Formula, Space group, Method, Result
Ca₂YInO₅, Cmc2₁, ML-r2SCAN, 12 component of the elastic stiffness tensor in Voigt notation 77 GPa
C₁₅H₁₄BrNO₂(100), P1̄, ML-r2SCAN+rVV10, half the trace of the surface stress tensor (tensile positive) 0.08 N/m